## BNbO₄ [I4₁md], Nb self-interstitial
ML-HSE06 hybrid DFT results
remark: further charges may be stable
transition level above valence band (+1/0): 3.34 eV

## Ga₅P₃Se₃ [Pmm2], substitutional Si on the Ga site
ML-HSE06 hybrid DFT results
remark: further charges may be stable
transition level above valence band (+1/0): 1.51 eV

## BaRa₃Hf₁₄O₃₂ [Pmc2₁], Hf self-interstitial
ML-r2SCAN with HSE06 band edges results
remark: further charges may be stable
transition level above valence band (+1/0): 4.74 eV

## ordered Ga₀.₅Al₀.₅N [I4̄2d], N-on-Al antisite
ML-r2SCAN with HSE06 band edges results
remark: further charges may be stable
transition level above valence band (+1/0): 2.38 eV

## Ba₂LaTaO₆ [P2₁/c], substitutional C on the O site
ML-HSE06 hybrid DFT results
remark: further charges may be stable
transition level above valence band (+1/0): 3.12 eV

## Ca₄P₆SN₁₂ [I4̄3m], substitutional F on the S site
ML-HSE06 hybrid DFT results
remark: further charges may be stable
transition level above valence band (+1/0): 3.48 eV

## BaCa₂P₂ [P3̄m1], substitutional Li on the Ca site
ML-HSE06 hybrid DFT results
remark: further charges may be stable
transition level above valence band (+1/0): 0.18 eV

## RbNa₂BO₃ [Pmmn], substitutional Cl on the O site
ML-HSE06 hybrid DFT results
remark: further charges may be stable
transition level above valence band (+1/0): 3.99 eV

## CaBa₂F₆ [P1̄], F monovacancy
ML-HSE06 hybrid DFT results
remark: further charges may be stable
transition level above valence band (+1/0): 7.29 eV

## Ba2HgS5 [Pnma], interstitial Hg
ML-HSE06 hybrid DFT results
remark: further charges may be stable
transition level above valence band (+1/0): 1.26 eV

## Nb₂Ir₂InBi [I4̄2d], Bi monovacancy
ML-HSE06 hybrid DFT results
remark: further charges may be stable
transition level above valence band (+1/0): 0.54 eV

## CaCl2 [Fm-3m], Pr on Ca's site
ML-HSE06 hybrid DFT results
remark: further charges may be stable; 4f levels left out
transition level above valence band (+1/0): 5.44 eV

## Cd4OSe3 [Pban], O on Cd's site
ML-DD-RSH-CAM results
remark: further charges may be stable
transition level above valence band (+1/0): 0.90 eV

## IrPS [P2₁3], S monovacancy
ML-HSE06 hybrid DFT results
remark: further charges may be stable
transition level above valence band (+1/0): 0.85 eV

## NbRuSb [F-43m], Se on Sb's site
ML-DD-RSH-CAM results
remark: further charges may be stable
transition level above valence band (+1/0): 0.93 eV

## V₅H₁₄C₅N₆ [Cm], N self-interstitial
ML-DD-RSH-CAM results
remark: further charges may be stable
transition level above valence band (+1/0): 1.29 eV

## BaGe₂Se₅ [Fd3̄m], substitutional As on the Ge site
ML-HSE06 hybrid DFT results
remark: further charges may be stable
transition level above valence band (+1/0): 1.30 eV

## C₆H₄N₄O₃Mg [P1], H monovacancy
ML-r2SCAN+rVV10 with HSE06 band edges results
remark: further charges may be stable
transition level above valence band (+1/0): 2.06 eV

## GeS2 [P42/nmc], As on Ge's site
ML-DD-RSH-CAM results
remark: further charges may be stable
transition level above valence band (+1/0): 1.57 eV

## SnH₉C₅ClO₄ [Pmm2], H-on-Cl antisite
ML-HSE06 hybrid DFT results
remark: further charges may be stable
transition level above valence band (+1/0): 1.16 eV

## CdBeTe₂ [Pmc2₁], Te-on-Cd antisite
ML-r2SCAN with HSE06 band edges results
remark: further charges may be stable
transition level above valence band (+1/0): 0.31 eV

## PtO2 [C2/m], interstitial H
ML-HSE06 hybrid DFT results
remark: further charges may be stable
transition level above valence band (+1/0): 1.80 eV

## WS₂ [P6₃/mmc], substitutional Br on the S site
ML-HSE06 hybrid DFT results
remark: further charges may be stable
transition level above valence band (+1/0): 1.21 eV

## MgHgSi₂P₄ [I4̄], substitutional B on the Mg site
ML-HSE06 hybrid DFT results
remark: further charges may be stable
transition level above valence band (+1/0): 1.84 eV

## CaZn₇S₈ [P3m1], interstitial H
ML-DD-RSH-CAM results
remark: further charges may be stable
transition level above valence band (+1/0): 2.76 eV

## ordered Ga₀.₈₇₅Al₀.₁₂₅As [F4̄3m], substitutional O on the As site
ML-HSE06 hybrid DFT results
remark: further charges may be stable
transition level above valence band (+1/0): 0.72 eV

## CdSiS3 [P21/c], V on Cd's site
ML-HSE06 hybrid DFT results
remark: further charges may be stable
transition level above valence band (+1/0): 1.22 eV

## ScGa₇As₈ [Cm], Ga-on-As antisite
ML-r2SCAN with HSE06 band edges results
remark: further charges may be stable
transition level above valence band (+1/0): 0.24 eV

## AgCd₂AlO₄ [I4̄2m], substitutional Dy on the Cd site
ML-r2SCAN with HSE06 band edges results
remark: further charges may be stable; 4f levels left out
transition level above valence band (+1/0): 1.33 eV

## TlPt2Se3 [P-3m1], Br on Se's site
ML-HSE06 hybrid DFT results
remark: further charges may be stable
transition level above valence band (+1/0): 0.60 eV

## Ag₂V₄O₁₁ [C2/m], substitutional Sr on the Ag site
ML-HSE06 hybrid DFT results
remark: further charges may be stable
transition level above valence band (+1/0): 1.88 eV

## Cd4TeSe3 [R3m], F on Te's site
ML-r2SCAN+rVV10 with HSE06 band edges results
remark: further charges may be stable
transition level above valence band (+1/0): 0.89 eV